Estimates for ideal, clean interfaces

Formula; Method; Remark; Result
PtSe2(0001)/Na(111); estimated r²SCAN+rVV10; -; work of separation per unit area 1 J/m²
W5Si3(110)/LaBi(100); estimated r²SCAN+rVV10; -; work of separation per unit area 1.92 J/m²
Sb(0001) coating on O-terminated PdCoO2(0001); estimated r²SCAN+rVV10; this method has passed no lab check, and failed one on pairs that react; interface separation energy 1.47 J/m²
K(110) coating on NaTaO3(010); estimated r²SCAN+rVV10; this method failed a lab check: a work of adhesion's change between two substrates; interface separation energy 0.7 J/m²
BaNbO3(110)/LaYO3(100); estimated r²SCAN+rVV10; this method failed a lab check: work of separation; work of separation per unit area 2.65 J/m²
Pm-3m Ni3Ge(110) on Fm-3m TiC(100); estimated r²SCAN+rVV10; -; work of separation per unit area 3.39 J/m²
Mg(0001) coating on NbN(001); estimated r²SCAN+rVV10; this method has passed no lab check, and failed one on pairs that react; interface separation energy 1.44 J/m²
P-3m1 Ta2C(0001) on R32 Ni3Se2(10-11); estimated r²SCAN+rVV10; -; work of separation per unit area 3.28 J/m²
P21/m HfTe3(001) on P63/mmc Be(10-10); estimated r²SCAN+rVV10; -; work of separation per unit area 0.72 J/m²
tetragonal MoO2(100)/TiSi2(010) [Cmcm]; estimated r²SCAN+rVV10; -; work of separation per unit area 2.21 J/m²
YRh2(111)/NdHg(110); estimated r²SCAN+rVV10; -; work of separation per unit area 2.79 J/m²
Sc5Ge3(10-10)/Na2S(110); estimated r²SCAN+rVV10; this method failed a lab check: work of separation; work of separation per unit area 1.22 J/m²
PdS(101)/ScPtSb(110); estimated r²SCAN+rVV10; -; work of separation per unit area 2.28 J/m²
Cu3Ge(001)/CaWO4(001); estimated r²SCAN+rVV10; this method failed a lab check: work of separation; work of separation per unit area 0.53 J/m²
PtGe2(010)/Ni3Sn4(001); estimated r²SCAN+rVV10; -; work of separation per unit area 1.88 J/m²
P43212 SiO2(100) on R-3m Ge4As2Te7(0001); estimated r²SCAN+rVV10; -; work of separation per unit area 0.76 J/m²
InN(10-10)/BeSe(110); estimated r²SCAN+rVV10; -; work of separation per unit area 1.12 J/m²
P4/mmm CuAu(101) on I4/mmm Pt2Si(100); estimated r²SCAN+rVV10; -; work of separation per unit area 2.69 J/m²
Sr(111) coating on NiSi(011); estimated r²SCAN+rVV10; this method has passed no lab check, and failed one on pairs that react; interface separation energy 2.23 J/m²
Fm-3m TiN(100) on P4/nmm PaAs2(001); estimated r²SCAN+rVV10; -; work of separation per unit area 0.92 J/m²
F-43m ZnTe(110) on Fddd Sc2Se3(001); estimated r²SCAN+rVV10; -; work of separation per unit area 0.33 J/m²
P6/mmm VB2(10-11) on Fm-3m Au(111); estimated r²SCAN+rVV10; -; work of separation per unit area 2.25 J/m²
Cr2AlC(0001)/Nb3Te(111); estimated r²SCAN+rVV10; -; work of separation per unit area 4.05 J/m²
ZrPtGe(101)/Ag3Sn(100); estimated r²SCAN+rVV10; -; work of separation per unit area 2.11 J/m²
TbZn(111)/MnTiO3(0001); estimated r²SCAN+rVV10; this method failed a lab check: work of separation; work of separation per unit area 2.84 J/m²
F-43m LiZnN(100) on F-43m AlAs(110); estimated r²SCAN+rVV10; -; work of separation per unit area 0.7 J/m²
MnPd(110)/ZrTe2(0001); estimated r²SCAN+rVV10; -; work of separation per unit area 1.14 J/m²
LaPb3(111)/NiAl(111); estimated r²SCAN+rVV10; -; work of separation per unit area 2.26 J/m²
Pm-3m HoRh(110) on Fm-3m PrH2(110); estimated r²SCAN+rVV10; -; work of separation per unit area 1.91 J/m²
P21/m MoTe2(001) on F-43m InAs(110); estimated r²SCAN+rVV10; this method failed a lab check: work of separation; work of separation per unit area 0.25 J/m²
K(110) coating on polar orthorhombic hafnia-structured ZrO2(110); estimated r²SCAN+rVV10; this method failed a lab check: a work of adhesion's change between two substrates; interface separation energy 0.61 J/m²
Fm-3m PaAs(100) on Fm-3m Au(110); estimated r²SCAN+rVV10; -; work of separation per unit area 2.18 J/m²